Neural-network predictions:

ML-r2SCAN+rVV10 gives Tl (0001)/Mg-terminated KMgF$_{3}$ (001) (remark: this method failed a lab check) a work of separation W$_{sep}$ of 0.34 J/m^2.

ML-r2SCAN predicts that amorphous Si76Co24 oxide (remark: a learned potential made the glass) has a static relative permittivity of 4.76.